# Machine-learning estimates

- Ca5Ge3 on GaN(000-1): ML-r2SCAN with HSE06 band edges (remark: this method failed a lab check) n-SBH 1.37 eV